Properties predicted by machine learning (not first-principles results).

With ML-r2SCAN+U, we obtain for Mn2Sb3O5I3 (P-1) a m_h of 4.7 mₑ.